Properties predicted by machine learning

[ML-r2SCAN+rVV10] Bi2Se3 monolayer/Zn(0001) interface: unrelaxed work of separation = 0.45 J/m²
[ML-r²SCAN] orthorhombic SrSi6N8 [Imm2]: mean electron mass = 1.17 electron masses
[ML-r2SCAN with HSE06 band edges] Mg3La on a c-BN(110) substrate (remark: this method failed a lab check): electron barrier = 2.50 eV
[ML-r²SCAN] Ti5Ga4 [I4/mmm], (411) surface: work function = 4.11 eV
[ML-r2SCAN+rVV10 with HSE06 band edges] Im-3m K(100) on Ia-3 Dy2O3(110) (remark: this method failed a lab check; 4f levels left out): electron barrier = 1.13 eV
[ML-r²SCAN] ω-hafnium metal, single magnesium impurity atom: heat of solution from its element = 0.43 eV
[ML-GGA-PBEsol] orthorhombic ordered ZrSn1.5Si0.5 [Pmma]: resistivity at 300 K = 26.3 μΩ cm
[ML-r²SCAN] cubic InY7N8 [Fm-3m]: shear modulus = 122 GPa
[ML-r²SCAN] Ti12Mo5Ru8C25 [I4/m], neutral C vacancy, C-rich: defect formation energy = -0.20 eV
[ML-r2SCAN with HSE06 band edges] orthorhombic Ca2CdTe3 [Cmc2_1], antimony-for-tellurium substitution (remark: further charges may be stable): transition level above valence band (0/-1) = 1.10 eV
[ML-HSE] rhombohedral strontium tin oxide [R-3], tin-on-strontium antisite (remark: further charges may be stable): transition level above valence band (+1/0) = 2.90 eV
[ML-r²SCAN] InTiGa2 [P4/mmm], (110) surface: work function = 4.17 eV
[ML-r2SCAN with HSE06's shift] amorphous aluminum boron zirconium silicon oxynitride (B/(Al+B+Zr+Si) = 0.25, Zr/(Al+B+Zr+Si) = 0.17, Si/(Al+B+Zr+Si) = 0.07, N/(N+O) = 0.05) (remark: a learned potential made the glass; this method failed a lab check): predicted Tauc gap = 5.22 eV
[ML-r2SCAN+rVV10 with HSE06 band edges] Pd5B2(201) deposited on MgIn2S4(100) (remark: this method failed a lab check): electron barrier = 0.53 eV
[ML-r2SCAN+rVV10 with HSE06 band edges] δ-NbN(100) deposited on MgB7(010) (remark: this method failed a lab check): electron barrier = 1.20 eV
[ML-r²SCAN] Rb2Li4Gd4S9 [C2/m]: hole mass = 1.50 m_e
[ML-r2SCAN+rVV10] monoclinic La3BiAsO [P2_1/m]: energy of formation = -2.06 eV per atom
[ML-r2SCAN+rVV10] WN(10-10) on top of PdS(110) (remark: this method failed a lab check): work of separation = 0.87 J/m²
[ML-r²SCAN] amorphous yttrium silicon titanium oxynitride (Si/(Y+Si+Ti) = 0.4, Ti/(Y+Si+Ti) = 0.1, N/(N+O) = 0.21) (remark: a learned potential made the glass): predicted gap with tail states = 2.77 eV
[ML-r²SCAN] Ba7LaIn4As4O24 [P-42m], neutral O vacancy, O-rich: defect formation energy = 2.00 eV
[ML-HSE] rhombohedral Li2MnSnBr6 [R3]: predicted band gap = 3.69 eV
[ML-r²SCAN] amorphous Si42C46N6H6 at 2.191 g/cm³ (remark: a learned potential made the glass): static dielectric constant = 9.4
[ML-r2SCAN+rVV10] monoclinic Ca2Ge2Te3S [Pc], at T = 300 K: isotopically pure lattice thermal conductivity = 1.16 W/(m K)
[ML-HSE] hexagonal SbSe2 [P6_3mc]: predicted band gap = 0.00 eV